A fitted model's guesses for possibly hypothetical materials (not first-principles results).

We ran ML-r2SCAN+rVV10 on a learned potential's paths on Na migration by the vacancy mechanism in NaGaTe2 (space group I-42d) (charge: 1, path: the easiest) and found that its activation barrier for hopping is 0.27 eV. We ran ML-r²SCAN on amorphous Sr67Al21Sb12 oxide (remark: a learned potential made the glass) and found that its ΔE_f is -2.92 eV per atom. When a neutral Sc vacancy in ScTe2Sn (space group Fm-3m) (Sc-rich) is calculated with ML-r²SCAN, the formation energy is 1.76 eV. We ran ML-r²SCAN on Mo3Ru on a HfO2 substrate, interfacial oxygen 4.5 nm⁻² (remark: a learned potential made the glass) and found that its ideal work of separation with unrelaxed surfaces is 3.06 J/m2. When tetragonal Bi3Tl3Cs6Sb2Se14 (space group #132) is calculated with ML-r²SCAN, the ε_∞ (r2SCAN) is 7.01. We ran ML-r²SCAN on orthorhombic ordered Mg0.5Zn0.5Al (space group #59) and found that its resistivity ρ at 300 K is 5.9 uOhm cm. When Cu3Au(111) in contact with Hf-ended SrHfO3(101) is calculated with ML-r2SCAN+rVV10 with HSE06 band edges, the electron injection barrier is 2.77 eV. When HgMn2F6 (space group P42/mnm) (at 300 K) is calculated with ML-r2SCAN+U, the isotopically pure κ_ph is 2.71 W/mK. When Ba5Fe2Ni2WO13 (space group P213) is calculated with ML-r2SCAN+U and HSE06, the ε_inf is 4.42. When Mg_Cu in tetragonal SnZnCu2S4 (space group #82) is calculated with ML-r2SCAN with HSE06 band edges (remark: further charges may be stable), the donor level (+/0) above E_v is 1.29 eV. When a-Ga–As–Te–Se (15 at.% Ga, 11 at.% As, 39 at.% Te and 35 at.% Se) is calculated with an ML model of a learned potential, the specific mass is 5.04 g/cm³. When the Mg2Er/BP(110) contact is calculated with ML-r²SCAN, the interface energy E_int is -0.07 J/m2. When amorphous Al19Sb39Se42 is calculated with ML-r2SCAN+rVV10 (remark: a learned potential made the glass), the energy of formation is -0.40 eV per atom. We ran ML-HSE06 on triclinic C12H7Br3O (space group #2) and found that its estimated E_gap is 3.54 eV. When the BaZrO3–BaxPb1−xSnO3 (x = 0.5) heterointerface, pseudomorphic on BaSnO3(001) is calculated with an ML model of a dielectric-dependent hybrid + spin-orbit coupling (remark: this method failed a lab check), the valence band offset (BaZrO3 relative to Ba0.5Pb0.5SnO3) is -0.23 eV. We ran ML-HSE06 + spin-orbit coupling on the GaSb–Al0.6875Ga0.3125As0.6875Sb0.3125 heterointerface, pseudomorphic on GaSb(001) (remark: this method failed a lab check) and found that its conduction band offset (Al0.6875Ga0.3125As0.6875Sb0.3125 relative to GaSb) is 0.04 eV. When the (110) surface of orthorhombic LiKO (space group #62) (from the bulk band edges) is calculated with ML-HSE06, the valence band maximum below the vacuum level is 3.70 eV. When monoclinic Y2MgYbS4 (space group #10) is calculated with ML-HSE06, the estimated E_gap is 0.00 eV. We ran ML-r2SCAN+rVV10 on Ag2S2O5 (space group P21/m) and found that its shear modulus μ is 9.4 GPa. We ran ML-r2SCAN+rVV10 on SrAc5S8 (space group I-4) and found that its bulk modulus is 70 GPa. We ran ML-r2SCAN+U on orthorhombic SnBa2O4 (space group #74) and found that its shear modulus μ is 37.8 GPa. When the (001) surface of tetragonal Zn2Au2Ba (space group #129) is calculated with ML-r2SCAN+rVV10, the E_surf is 0.93 J/m2. When the (20-1) surface of Li4Ca3Ge2N6 (space group C2/m) is calculated with ML-r²SCAN, the E_surf is 0.87 J/m2. We ran ML-HSE06 with spin-orbit coupling where it matters, averaged at 300 K, over all directions on orthorhombic ordered Ga0.75Al0.25N (space group #31) (carriers: holes) and found that its average effective mass of holes with the HSE06 hybrid functional is 1.32 m_e. When the Si2N2O(110)/Li3As(0001) interface is calculated with ML-r2SCAN+rVV10 with HSE06 band edges, the valence band offset (Si2N2O relative to Li3As) is -2.82 eV. When a-Si0.41Al0.37Sr0.22Ox is calculated with ML-r²SCAN (remark: a learned potential made the glass), the estimated E_g including tail states is 4.34 eV. When CaMg on a ZrO2 substrate is calculated with ML-r²SCAN (remark: a learned potential made the glass), the ideal work of separation with unrelaxed surfaces is 2.92 J/m2. We ran ML-HSE06 + spin-orbit coupling on InAs0.3125P0.6875/In0.125Al0.875As0.375Sb0.625 on GaSb(110) (remark: this method failed a lab check) and found that its valence band offset (InAs0.3125P0.6875 relative to In0.125Al0.875As0.375Sb0.625) is -0.30 eV. When the PtSn/α-Ga2O3(11-20) contact is calculated with ML-r2SCAN with HSE06 band edges (remark: this method failed a lab check), the electron injection barrier is 0.91 eV. We ran ML-r²SCAN on a neutral Hf vacancy in Hf7NbTe5 (space group Ibam) (Hf-rich) and found that its formation energy is 1.13 eV. When the RuB2/α-Ga2O3(0001) contact is calculated with ML-r²SCAN, the interface energy E_int is 0.65 J/m2. When V_Cd in orthorhombic CdCa2Sb2 (space group #62) is calculated with ML-HSE06 (remark: further charges may be stable), the donor level (+/0) above E_v is 0.01 eV.